Neural-network predictions for possibly hypothetical materials (not calculations)

Task: estimate the ML-r²SCAN result for CdMgS2 (space group Pna21).
Answer: Tr(κ_L)/3 of the isotopically pure material at room temperature (BTE, r2SCAN functional) 6.7 W m-1 K-1

Task: estimate the ML-r²SCAN result for triclinic La2V2CuIr9RhO23 (space group P1, #1) (evaluated at temperature T = 300 K).
Answer: isotopically pure κ_ph 7.8 W m-1 K-1

Q: What does ML-r²SCAN give for orthorhombic KCuPu2S4 (space group Pbca, #61) (evaluated at temperature T = 300 K)?
A: The isotopically pure κ_ph is 1.58 W m-1 K-1.

Q: What does ML-r2SCAN+rVV10 give for orthorhombic Fr3CsPt6S8 (space group Pnma, #62) (evaluated at temperature T = 300 K)?
A: The isotopically pure κ_ph is 1.34 W m-1 K-1.

Task: estimate the ML-r²SCAN result for rhombohedral Ca21Mg12Te29Se4 (space group R-3, #148) (temperature: 300).
Answer: Tr(κ_L)/3 of the isotopically pure material at room temperature (BTE, r2SCAN functional) 2.09 W m-1 K-1

Q: What does ML-r2SCAN+rVV10 give for orthorhombic PbGeO2 (space group Pmc21, #26) (evaluated at temperature T = 300 K)?
A: The isotopically pure κ_ph is 3.7 W m-1 K-1.

Task: estimate the ML-r²SCAN result for monoclinic SrTiSi2O7 (space group C2/c, #15).
Answer: Tr(κ_L)/3 of the isotopically pure material at room temperature (BTE, r2SCAN functional) 4.4 W m-1 K-1

Task: estimate the ML-r2SCAN+rVV10 result for orthorhombic Al2SiTe (space group Pna21, #33) (temperature: 300).
Answer: Tr(κ_L)/3 of the isotopically pure material at room temperature (BTE, r2SCAN functional) 13.4 W m-1 K-1

Task: estimate the ML-r2SCAN+U result for hexagonal Ba5Cr3O12Cl (space group P63, #173) (evaluated at temperature T = 300 K).
Answer: isotopically pure κ_ph 0.89 W m-1 K-1

Task: estimate the ML-r²SCAN result for monoclinic Ge2SiAs3 (space group C2/m, #12).
Answer: Tr(κ_L)/3 of the isotopically pure material at room temperature (BTE, r2SCAN functional) 17.6 W m-1 K-1

Task: estimate the ML-r²SCAN result for Ho2SiO4S (space group Pbcm) (at 300 K).
Answer: isotopically pure κ_ph 3.5 W m-1 K-1

Task: estimate the ML-r²SCAN result for ScCuO2 (space group R-3m) (temperature: 300).
Answer: Tr(κ_L)/3 of the isotopically pure material at room temperature (BTE, r2SCAN functional) 25.4 W m-1 K-1